Estimated by a model fitted to DFT

- nickel(111) coating on Mo-terminated molybdenum diboride (0001): ML-estimated r2SCAN+rVV10 (remark: this method has passed no lab check, and failed one on pairs that react) interfacial work of separation 4.84 J/m^2
- CsCl-type NdCd(111) deposited on hexagonal scandium oxysulfide (0001): ML-estimated r2SCAN+rVV10 (remark: this method failed a lab check: work of separation) interfacial work of separation 1.04 J/m^2
- NiAs-type rhodium monotelluride (10-11) deposited on cubic barium oxide (100): ML-estimated r2SCAN+rVV10 (remark: this method failed a lab check: work of separation) interfacial work of separation 0.89 J/m^2
- Pt3Sn(111) coating on Si-terminated cobalt monosilicide (111): ML-estimated r2SCAN+rVV10 (remark: this method has passed no lab check, and failed one on pairs that react) interfacial work of separation 3.26 J/m^2
- tetragonal Sr4P2O(110) deposited on rhombohedral potassium bromate (11-20): ML-estimated r2SCAN+rVV10 interfacial work of separation 0.61 J/m^2
- Pnma Sb2Se3(100) on Pm-3m PbTiO3(110): ML-estimated r2SCAN+rVV10 interfacial work of separation 0.47 J/m^2
- hexagonal cobalt(0001) deposited on trigonal tantalum hemicarbide (0001): ML-estimated r2SCAN+rVV10 interfacial work of separation 5.34 J/m^2
- hexagonal magnesium(10-11) deposited on L12 CuAu3(100): ML-estimated r2SCAN+rVV10 interfacial work of separation 2.81 J/m^2
- rhodium(111) coating on tantalum pentoxide (110): ML-estimated r2SCAN+rVV10 (remark: this method failed a lab check: a work of adhesion's change between two substrates) interfacial work of separation 1.4 J/m^2
- cubic tantalum nitride (100) deposited on D03 LaMg3(110): ML-estimated r2SCAN+rVV10 interfacial work of separation 2.08 J/m^2
- tetragonal ditantalum silicide (112) deposited on hexagonal BaAgSb(0001): ML-estimated r2SCAN+rVV10 (remark: this method failed a lab check: work of separation) interfacial work of separation 1.52 J/m^2
- cubic lutetium monosulfide (100) deposited on tetragonal CoGa3(001): ML-estimated r2SCAN+rVV10 interfacial work of separation 1.9 J/m^2
- cubic V3Sb(110) deposited on fcc palladium(111): ML-estimated r2SCAN+rVV10 interfacial work of separation 5.24 J/m^2
- α-Ga(100) deposited on orthorhombic niobium monoboride (111): ML-estimated r2SCAN+rVV10 interfacial work of separation 2.9 J/m^2
- trigonal hafnium ditelluride (0001) deposited on hexagonal palladium silicide (10-10): ML-estimated r2SCAN+rVV10 interfacial work of separation 0.93 J/m^2
- Fm-3m Pb(110) on Pnma LaBO3(101): ML-estimated r2SCAN+rVV10 (remark: this method failed a lab check: work of separation) interfacial work of separation 0.47 J/m^2
- tetragonal CoPt(100) deposited on hexagonal hafnium diboride (0001): ML-estimated r2SCAN+rVV10 interfacial work of separation 5.72 J/m^2
- cubic TbHg(100) deposited on 413 MAX phase AlTi4N3(0001): ML-estimated r2SCAN+rVV10 interfacial work of separation 3.41 J/m^2
- orthorhombic Ti6Ge5(010) deposited on perovskite yttrium scandate (100): ML-estimated r2SCAN+rVV10 (remark: this method failed a lab check: work of separation) interfacial work of separation 1.83 J/m^2
- hexagonal molybdenum ditelluride (0001) deposited on trigonal Li2CeP2(0001): ML-estimated r2SCAN+rVV10 interfacial work of separation 0.36 J/m^2
- monoclinic Hf2Te(100) deposited on orthorhombic Y3TaO7(100): ML-estimated r2SCAN+rVV10 (remark: this method failed a lab check: work of separation) interfacial work of separation 1.84 J/m^2
- cubic calcium(111) deposited on tetragonal dititanium nitride (110): ML-estimated r2SCAN+rVV10 interfacial work of separation 1.76 J/m^2
- CsCl-type HoHg(110) deposited on orthorhombic iridium monosilicide (101): ML-estimated r2SCAN+rVV10 interfacial work of separation 2.82 J/m^2
- bcc chromium(100) deposited on chalcopyrite copper aluminum ditelluride (110): ML-estimated r2SCAN+rVV10 (remark: this method failed a lab check: work of separation) interfacial work of separation 1.63 J/m^2